Properties predicted by machine learning

* Cu<sub>2</sub>CTe<sub>3</sub> (P1, #1): ML-r2SCAN meta-GGA plasma energy 2.12 eV
* Ni<sub>5</sub>P<sub>2</sub> (P-1, #2): ML-r2SCAN meta-GGA plasma energy 2.88 eV
* Nb3V2Mo (Cmmm): ML-r2SCAN meta-GGA plasma energy 3.46 eV
* Rh<sub>7</sub>Cu<sub>8</sub>CoZn<sub>6</sub>Sc<sub>4</sub> (P-4m2, #115): ML-r2SCAN meta-GGA plasma energy 3.25 eV
* Ni<sub>3</sub>Ga<sub>2</sub>Sr<sub>7</sub>AsO<sub>16</sub> (I-4, #82): ML-r2SCAN meta-GGA plasma energy 0.89 eV
* Ba<sub>3</sub>Y<sub>16</sub>Si<sub>21</sub>Ni<sub>32</sub>Pd<sub>8</sub> (P-6m2, #187): ML-r2SCAN meta-GGA plasma energy 2.71 eV
* Pt<sub>15</sub>Pd<sub>3</sub>Zn<sub>10</sub>Al<sub>10</sub>Ca<sub>2</sub> (P-3m1, #164): ML-r2SCAN meta-GGA plasma energy 4.66 eV
* Zn<sub>2</sub>InMgSc<sub>4</sub> (P-4, #81): ML-r2SCAN meta-GGA plasma energy 3.03 eV
* NiGa<sub>2</sub>AlO<sub>3</sub> (C2/m, #12): ML-r2SCAN meta-GGA plasma energy 3.69 eV
* TmRhB4 (Pbam): ML-r2SCAN meta-GGA plasma energy 3.05 eV
* Cu<sub>5</sub>NiHf<sub>2</sub> (P-31m, #162): ML-r2SCAN meta-GGA plasma energy 3.65 eV
* Ga<sub>4</sub>CuPtY<sub>2</sub> (Amm2, #38): ML-r2SCAN meta-GGA plasma energy 3.47 eV
* Ga<sub>4</sub>TlMg<sub>5</sub> (P4/mmm, #123): ML-r2SCAN meta-GGA plasma energy 9.09 eV
* Ni<sub>3</sub>ScSi<sub>2</sub> (C2/m, #12): ML-r2SCAN meta-GGA plasma energy 2.76 eV
* In<sub>3</sub>Pd (Pm-3m, #221): ML-r2SCAN meta-GGA plasma energy 7.94 eV
* Au<sub>2</sub>Cu<sub>2</sub>In<sub>2</sub>Mg<sub>5</sub> (P4<sub>2</sub>/mnm, #136): ML-r2SCAN meta-GGA plasma energy 5.55 eV
* Bi<sub>5</sub>EuCa<sub>2</sub> (I4/mmm, #139): ML-r2SCAN+rVV10 plasma energy 4.71 eV
* Be<sub>3</sub>Th<sub>2</sub>La<sub>4</sub>Se<sub>9</sub> (P-4m2, #115): ML-r2SCAN meta-GGA plasma energy 2.88 eV
* In<sub>4</sub>Rh<sub>5</sub>W (P-6m2, #187): ML-r2SCAN meta-GGA plasma energy 4.27 eV
* Pt<sub>6</sub>MgGe (P4/mmm, #123): ML-r2SCAN meta-GGA plasma energy 4.25 eV
* Al13Cu2SiB2 (Amm2): ML-r2SCAN, from the Fermi surface ⟨ω<sub>p</sub>⟩ 5.43 eV
* ZrSiSe (P4/nmm, #129): ML-r2SCAN meta-GGA plasma energy 2.62 eV
* Rh<sub>20</sub>Mn<sub>5</sub>Sc<sub>9</sub>Dy<sub>6</sub> (P2<sub>1</sub>/m, #11): ML-r2SCAN meta-GGA plasma energy 2.44 eV
* ZnMg<sub>4</sub>Sc<sub>3</sub> (Immm, #71): ML-r2SCAN meta-GGA plasma energy 3.37 eV
* Ga<sub>3</sub>Bi<sub>9</sub>Mo<sub>2</sub> (P-3m1, #164): ML-r2SCAN meta-GGA plasma energy 2.60 eV
* Ru<sub>2</sub>WTa<sub>3</sub> (P4/mmm, #123): ML-r2SCAN meta-GGA plasma energy 4.27 eV
* Zr<sub>3</sub>S (P4<sub>2</sub>/n, #86): ML-r2SCAN meta-GGA plasma energy 1.62 eV
* Pd13Tl3 (P31m): ML-r2SCAN meta-GGA plasma energy 3.33 eV
* Sn<sub>3</sub>PdMg<sub>4</sub> (P4/mmm, #123): ML-r2SCAN meta-GGA plasma energy 8.07 eV
* ZrTiSbPt8Rh (P4/mmm): ML-r2SCAN meta-GGA plasma energy 2.71 eV
* Ir<sub>2</sub>RhLa<sub>4</sub> (C2/m, #12): ML-r2SCAN meta-GGA plasma energy 3.19 eV
* Th2Zn17-type Co<sub>17</sub>Gd<sub>2</sub>: ML-r2SCAN meta-GGA plasma energy 3.51 eV